Crystal	Symmetry	Theory	E_coh per atom [eV/atom]
monoclinic CaSb2F8	No. 5	ML-r2SCAN+rVV10	4.33
Sr2AlAsO6	Fm-3m	ML-r2SCAN	5.37
cubic Sr3Co4Sn4	No. 217	ML-r2SCAN	3.61
orthorhombic LaZnInSe3	No. 63	ML-r2SCAN+rVV10	4.01
Gd2SrB18	P321	ML-r2SCAN	6.31
orthorhombic Ba2RaCa2O5	No. 60	ML-r2SCAN	5.25
AlCaZrIr	F-43m	ML-r2SCAN	5.21
rhombohedral NiTi21O11	No. 160	ML-r2SCAN	6.06
tetragonal Lu6Ge2C	No. 123	ML-r2SCAN+rVV10	5.49
triclinic Sc8U4Pb6I9	No. 2	ML-r2SCAN+rVV10	4.10
rhombohedral Ta6Ni16Si7	No. 166	ML-r2SCAN	5.92
Fe3NiB4Ir4	P3m1	ML-r2SCAN	6.24
cubic EuLi4Sb12	No. 204	ML-r2SCAN	2.61
orthorhombic La4BiO4Br	No. 65	ML-r2SCAN	6.23
monoclinic TaNb3Rh6S10	No. 12	ML-r2SCAN+rVV10	5.60
tetragonal CrNb2O3	No. 123	ML-r2SCAN	6.20
orthorhombic IrAlSi	No. 38	ML-r2SCAN	5.79
monoclinic Cs5InBr6	No. 12	ML-r2SCAN+rVV10	3.06
BaLaRu2Al4	Amm2	ML-r2SCAN	4.64
Bi2Co2O3S2	P-1	ML-r2SCAN	4.06
KTl2LuF6	I4/m	ML-r2SCAN	4.54
tetragonal Al4Ga2Ni5SnAu	No. 139	ML-r2SCAN	4.25
monoclinic Sr2Ru2Sb2N	No. 12	ML-r2SCAN	4.39
orthorhombic LiMg2TaN3F	No. 38	ML-r2SCAN	5.17
orthorhombic Rb2ZnSnSe4	No. 70	ML-r2SCAN	3.03
triclinic Ba2Zr3Cu4O15	No. 1	ML-r2SCAN+rVV10	5.61
Y6RhBi5	P-31c	ML-r2SCAN+rVV10	4.68
Hf3Ga4Al	Pmma	ML-r2SCAN	4.73
tetragonal ScGa2Al	No. 123	ML-r2SCAN	3.85
hexagonal BaNi3Si2	No. 194	ML-r2SCAN	4.71
orthorhombic Ca2Ti3SeS6	No. 38	ML-r2SCAN	5.01
tetragonal Gd5Co3	No. 130	ML-r2SCAN	4.33